A machine-learned model estimated all of the following values to approximate the stated functional; they are not calculations or measurements. Some random noise has been added.

Applied to interstitial Ag next to interstitial Pt in zinc-blende SiGe (F-43m, an ordered alloy), estimated HSE06 gives the Eb (isolated defects minus complex) for neutral pair from neutral constituents as 1.1 eV.
Our estimated r2SCAN estimate of the best-site segregation energy for substitutional N on the Si site at the buried interface of amorphous Sc₀.₉Hf₀.₁O₁.₅₅-covered Si(001) (remark: an idealized interface; a learned potential made the glass) is -2.08 eV.
The estimated HSE06 result for the Eb (neutral defects, energy cost of separating the pair) of the (Cd_Si–Li_i) defect complex in diamond cubic silicon is about 1.5 eV.
Note on RuAl(110) on YF₃(111) (β-YF3 structure) with a sheet density of 7.6e14 Mg atoms per cm² between them (remark: not checked against measurements): relaxed separation work (lower of the values for leaving the impurity on the film or on the substrate) with estimated r2SCAN is 0.8 J/m².
The interfacial segregation energy (energy at the preferred interface site, taking the semiconductor interior as zero) for substitutional As at the junction of amorphous Hf₀.₇Al₀.₃O₁.₅₉N₀.₁₈ and SiGe(001) (remark: an idealized interface; a learned potential made the glass), according to estimated r2SCAN, is about -0.14 eV.
For reference, the estimated HSE06 total binding energy for the dopant-decorated vacancy As2N2V in Si (remark: all defects neutral) is 8.7 eV.
Estimated HSE06 | a pair made of N on the Te site and Sr on the Cd site in zinc-blende CdTe (F-43m) | binding energy (positive if they attract) (between neutral defects) | 1.04 eV
Applied to the Zr_Al–Si_O center in alpha-Al₂O₃ (R3̄c, #167), estimated HSE06 gives the complex binding energy for neutral pair from neutral constituents (energy released on pairing) as about 4.4 eV.
The estimated HSE06 prediction for the pair binding energy of substitutional Cl on the Se site in the first coordination shell of Cr substituting for W in 1L-WSe₂ (remark: all defects neutral) is about 1.5 eV.
Note that the estimated r2SCAN+rVV10 interfacial work of separation for the Ga(010)/CoSi(001) (FeSi structure) interface with O at a coverage of 1.25 ML (remark: this method has passed no lab check, and failed one on pairs that react) is 1.9 J/m².
In the case of substitutional Co on the Ge site complexed with a Ge vacancy (Co(Ge)–V(Ge)) in rutile germanium dioxide, the binding energy Eb for neutral pair from neutral constituents (isolated defects minus complex) from estimated HSE06 is about 0.5 eV.
[estimated HSE06] The binding energy E_b (neutral defects, > 0 is attractive) for the (B_i–Zn_Al) defect complex in rhombohedral LaAlO3 is about 5.26 eV.
